Estimates, from a fitted model

For each compound: ML-estimated hardness [HV]; ML-estimated thermal conductivity [W/(m K)]; ML-estimated modulus of rigidity [GPa]; ML-estimated formation enthalpy [eV per atom]; ML-estimated highest Raman-active frequency [wavenumbers]
CoBi is 394 16 54 0.10 240
Cu₂PO₃ is 446 1.7 27.1 -1.48 1100
CuIn2SiS6 is 325 1.3 21.9 -0.73 580
Y₂.₉₉Nd₀.₀₁Ga₅O₁₂ is 1516 8 89 -2.94 760
SrPrCsO₃ is 429 1.4 36.2 -2.91 490
Sc₂AlC is 566 25 66 -0.69 560
SrDyTlTe₃ is 145 0.76 18.8 -1.39 150
YVSb4 is 347 3.9 36.7 -0.52 230
TlO₁₀ is 183 1.4 9.8 0.04 1300
Al₂₃O₅₀ (space group P1̄) is 1511 19 128 -2.78 920
Ag₂.₅₄Pd₀.₄₆ is 172 310 36.6 -0.05 180
Rh3Ge (space group I4/mcm) is 526 11 84 -0.36 260
HoBe₂Sb₂ is 423 21 39.2 -0.43 470
TiFeNiOs is 507 25 89 -0.30 290
Re₂C₀.₃Fe₀.₇ is 1275 11 147 0.01 460
NaSb₄Ga is 195 1.3 14.3 -0.20 220
HfMn2Te4 is 171 1.2 20.5 -0.72 200
RbEuTeO₅ is 660 3.0 43.2 -2.25 770
Fe₂.₀₁Mn₀.₀₂₉₄Mg₀.₀₀₀₆Mo₂.₉₈O₈ is 627 4.8 55 -1.86 790
TiCaWC₃ (space group Fm3̄m) is 1759 16 124 -0.44 850
TaC₂ is 3173 51 227 -0.33 870
RhSi₂ (space group P6₃/mmc) is 972 38 48.4 -0.49 350
GaAsTe is 243 3.3 24.4 -0.37 280
Tl4SiC4 is 307 8 23.8 0.63 1000
lutetium hexaboride (LuB₆) is 2547 42 82 -0.41 1300
CsNaNdS₃ is 180 1.0 17.9 -1.80 310
Na₂Ti₃Cl₉ is 138 1.4 10.6 -1.92 350
Ba₂NiPbF₁₀ is 219 1.0 25.9 -3.00 580
Al₇B₃ is 533 140 56 -0.08 650
CuRh is 179 59 69 0.03 230
Ta₀.₉₄W₀.₀₆C is 1871 43 219 -0.70 630
Y3B5O12 is 1562 11 104 -3.31 1200